A machine-learned model estimated all of the following values to approximate the stated functional; they are not calculations or measurements. Some random noise has been added.

ML-predicted HSE06 | a silver–palladium defect pair (Ag_W–Pd_i) in 2H-tungsten(IV) selenide (P6_3/mmc, No. 194) | binding energy (positive if they attract) (between neutral defects) | 1.8 eV
Result for substitutional P at an interface site in the Hf5Si3 (Mn5Si3 type)/Si(111) stack (remark: an idealized interface), ML-predicted r2SCAN level, interfacial segregation energy: about -1.6 eV.
Note that the ML-predicted HSE06 pair binding energy for neutral defects (positive if bound) for a Te–Sn defect pair (Te_Si–Sn_Si) in diamond cubic elemental silicon is about 1.1 eV.
Result for the Sn(100)-on-niobium monoxide-structured NbO(110) interface carrying a sheet density of 1.2e15 Ti atoms per cm² (remark: not checked against measurements), ML-predicted r2SCAN level, relaxed work of separation (cost per unit area of detaching the film, with the impurity on the more favourable face): 2.50 J/m².
For the Yb3Ge5/Si(111) interface with the F_i defect (remark: an idealized interface), ML-predicted r2SCAN gives the segregation energy (final minus initial energy as the dopant leaves the semiconductor interior for the best interface site) as -2.85 eV.
We report the ML-predicted HSE06 association energy (neutral defects, energy released on pairing) for substitutional Re adjacent to the Zr interstitial in diamond-cubic germanium as 1.91 eV.
Question: For an interstitial Cu atom held at the AlV complex in Si-I, what is the capture energy (drop in energy on adding one neutral interstitial to the neutral cluster) in ML-predicted HSE06? Answer: about 2.8 eV.
[ML-predicted HSE06] The binding energy (positive if they attract) (between neutral defects) for a tungsten–sodium defect pair (W_Ge–Na_Ge) in zinc-blende Si0.5Ge0.5 (ordered alloy structure) is 1.3 eV.
ML-predicted HSE06 puts the E_bind for neutral pair from neutral constituents (positive means attraction) for a Ca_Si-Se_Ge pair in zincblende Si0.5Ge0.5 (atomically ordered alloy) at 2.94 eV.
If ML-predicted r²SCAN+rVV10 is used for Cd(0001) on B-terminated aluminium diboride-structured AlB2(0001) with 11.0 N atoms per square nanometre between them (remark: this method has passed no lab check, and failed one on pairs that react), the resulting interfacial work of separation (both surfaces relaxed, impurity retained by the one that binds it more strongly) is 0.7 J/m².
ML-predicted HSE06 | interstitial Pd trapped by the vacancy-dopant cluster AlV in diamond cubic Si (Fd-3m) (remark: all defects neutral) | interstitial-to-cluster binding energy | 3.2 eV
Note on Al on a host lattice site at the Si(110) face beneath a layer of Ta3Sn (remark: an idealized interface): solute segregation energy (energy with the dopant at its preferred interface site less that with it in the semiconductor) with ML-predicted r2SCAN is -1.47 eV.
Entry for Rh(111) on lithium niobate-structured LiNbO3(11-20) with O impurities at 1.2e15 cm⁻² between them (remark: not checked against measurements): ML-predicted r2SCAN work of separation (relaxed separated slabs minus the joined interface, per unit area, with the impurity on its preferred side) = 0.0 J/m².
For Cd(0001) on β-YF3-structured YF3(010) with 1.1e15 Mg atoms per square centimetre between them (remark: not checked against measurements), we find the ML-predicted r2SCAN work of separation (relaxed separated slabs minus the joined interface, per unit area, with the impurity on its preferred side) to be 0.2 J/m².
In this work, the binding energy E_b (neutral defects, energy released on pairing) for the Be-Ca pair (BeGe–CaGe) in zinc-blende SiGe (F-43m, No. 216, compositionally ordered alloy) at the ML-predicted HSE06 level is 1.25 eV.
